Ho2Mn3Cu [I41/amd] | ML-DFT-r2SCAN | bulk modulus B 67 GPa
Rb3GaSb2 [P21/m] | ML-r2SCAN+rVV10 | bulk modulus B 14.5 GPa